Rough figures, taken from calculations and perturbed at random.

Within approximate r2SCAN+rVV10 with HSE06 band edges, the electron injection barrier for W(110) on La2O3(0001) (A-type sesquioxide structure) comes to about 0.8 eV.
We report the approximate r2SCAN+rVV10 with HSE06 band edges band offset CBM(K2PdCl4) − CBM(Bi2Se3) for a tetragonal K2PdCl4(100)/rhombohedral Bi2Se3(0001) heterostructure as about 2.55 eV.
In this work, the association energy for (N_{O}–N_{O})^+ formed from N_{O}^0 + N_{O}^+ (isolated defects minus complex) for N_{O}–N_{O} in alpha-quartz GeO2 at the approximate PBE0 level is 3.22 eV.
The approximate HSE06 hybrid DFT result for the (2+/+) thermodynamic transition level above the valence band edge of the point defect Cl_{C} in 4H-SiC (P63mc, no. 186) is 1.6 eV.
